{"formula": "ordered Ba0.5Sr0.5AgP", "sg": "No. 164", "xc": "ML-DFT-HSE06", "birefringence": 0.560}
{"formula": "Li3V2Cr9FeO22", "sg": "P6322", "xc": "ML-r²SCAN+U and HSE06", "total infrared intensity [km/mol]": 33215}